Machine-learning estimates, not calculations

With ML-estimated HSE06, we obtain for a vacancy left by a missing Si atom paired with a single Al atom replacing Si at nearest-neighbour distance in α-quartz SiO2 a charge-neutral pair binding energy of 1.82 eV.
With ML-estimated HSE06, we obtain for substitutional calcium on the boron sublattice next to zirconium at a boron site in bulk hexagonal BN an equilibrium binding energy at the conduction band's bottom of 0.32 eV.
With ML-predicted HSE06, we obtain for a nearest-neighbor pair of an extra, interstitial H atom and interstitial Cu in zinc-blende GaAs a defect-pair binding energy for Cu_i(+1) + H_i(+1) → Cu_i–H_i(+2) of -0.12 eV.
Calculations on K on Ca's site next to interstitial Ca in cubic CaF2 with ML-HSE06 yield a charge-conserving binding energy for K_Ca(-1) + Ca_i(+1) → K_Ca–Ca_i(0) of 0.72 eV.
Calculations on Be substituting for Ga adjacent to the S_P substitutional defect in zinc-blende GaP with ML-HSE06 yield a binding energy, neutral complex from neutral partners of 2.86 eV.
Calculations on the first-neighbour pair formed by C at a site normally held by O and a single F interstitial in hexagonal La2O3 with ML-estimated HSE06 yield a neutral complex dissociation energy of 3.18 eV.
Calculations on Mg at an In site beside an As atom occupying an O site in InGaZnO4 (P2/m) (an ordered alloy) with ML-HSE06 yield a pair binding energy at total charge +2 of 1.85 eV.
With ML-estimated HSE06, we obtain for scandium substituting for tin paired with a vacant oxygen site in rutile SnO2 a complex binding energy, Sc_Sn(0) + v_O(+2) → Sc_Sn–v_O(+2) of 0.61 eV.
Calculations on I on O's site next to interstitial Li in β-Ga2O3 with ML-estimated HSE06 yield a binding energy with the Fermi level at the conduction band's bottom of -0.24 eV.
Calculations on substitutional Mn on the Hf site next to a single C atom replacing O in baddeleyite-type HfO2 with ML-predicted HSE06 yield an energy gain upon C_O(-1) + Mn_Hf(-2) → C_O–Mn_Hf(-3) of 0 eV.
With surrogate HSE06, we obtain for one Cu atom in an interstitial position as a nearest neighbour of one Ti atom in place of a host Hf atom in Hf0.5Zr0.5O2 in hafnia's polar orthorhombic form, with Hf and Zr in alternate (001) planes a binding energy at E_F = mid-gap of 0.39 eV.
Calculations on a calcium atom occupying an indium site next to a Nb_Ga substitution in CuAu-I ordered InGaAs2 (P-4m2) (an ordered alloy) with estimated HSE06 yield a stabilization energy of the pair in Ca_In(-1) + Nb_Ga(0) → Ca_In–Nb_Ga(-1) of 0.06 eV.